(102) monoclinic Ba1 O8 P2 Si1 surface (C2/m, no. 12) by ML-r²SCAN => IP 7.39 eV
β-Al1.25Ga0.75O3/β-Al1.25In0.25Ga0.5O3 on β-Al1.25In0.5Ga0.25O3(010) by an ML model of a dielectric-dependent hybrid + spin-orbit coupling (remark: this method failed a lab check) => CBO (second layer relative to the first layer) -0.54 eV
In0.0625Ga0.9375As/Al0.8125Ga0.1875As0.4375P0.5625 on GaP(001) by ML-HSE06 + spin-orbit coupling (remark: this method failed a lab check) => VBO (first layer relative to the second layer) 0.89 eV
amorphous Sn51Si27Zn22 oxide by ML-r²SCAN+rVV10 (remark: a learned potential made the glass) => energy of formation ΔEf -2.04 eV/atom